tetragonal Sr5Ag (P4/mmm, tetragonal) / ML-r2SCAN meta-GGA / bulk modulus B: 14.7 GPa
orthorhombic Ba6Sc4Ge3O18 (Pmmn, orthorhombic) / ML-r2SCAN meta-GGA / mean linear CTE at 300 K: 9.3 ppm/K